Machine-learning estimates, not calculations

Within ML-r²SCAN+rVV10, I4/mcm Ta2Si(101) on a Pbcn Mo2C(010) substrate is found to have a work of separation W_sep of 4.87 J m⁻². Pm-3m CoGa(110) on P4/mmm TiAl(110) was studied in ML-r²SCAN+rVV10, where its work of separation W_sep equals 3.29 J m⁻². Mo(110) on TiSi2(001) (C54 structure) was studied in ML-r²SCAN+rVV10 (remark: this method has passed no lab check, and failed one on pairs that react), where its work of separation W_sep equals 4.49 J m⁻². Fd-3m LuIr2(111) on a F-43m CdTe(111)B substrate was studied in ML-r²SCAN+rVV10 (remark: this method failed a lab check: work of separation), where its work of separation W_sep equals 2.16 J m⁻². Within ML-r²SCAN+rVV10, P63/mmc Ti3Al(0001) on a Pm-3m NbRh3(111) substrate is found to have a work of separation W_sep of 5.56 J m⁻². Within ML-r²SCAN+rVV10, Pm-3n Mo3Ge(100) on a R-3 BaSnF6(10-10) substrate (remark: this method failed a lab check: work of separation) is found to have a work of separation W_sep of 0.71 J m⁻². Within ML-r²SCAN+rVV10, P4/nmm TaMoN(001) on a P3121 IrGe4(10-10) substrate is found to have a work of separation W_sep of 1.45 J m⁻². Pnma Cr3C2(001) on a Fd-3m Si(111) substrate was studied in ML-r²SCAN+rVV10 (remark: this method failed a lab check: work of separation), where its work of separation W_sep equals 3.37 J m⁻². Cmcm YSi(111) on a Cmcm TaB(111) substrate was studied in ML-r²SCAN+rVV10, where its work of separation W_sep equals 3.37 J m⁻². Within ML-r²SCAN+rVV10, Fd-3m YPt2(100) on an I4/mcm Cr5B3(001) substrate is found to have a work of separation W_sep of 4.07 J m⁻². Pnma PdGe(101) on Pm-3m LaPb3(100) was studied in ML-r²SCAN+rVV10, where its work of separation W_sep equals 1.94 J m⁻². R-3m Bi(01-15) on a R-3m YOF(01-12) substrate was studied in ML-r²SCAN+rVV10 (remark: this method failed a lab check: work of separation), where its work of separation W_sep equals 0.3 J m⁻².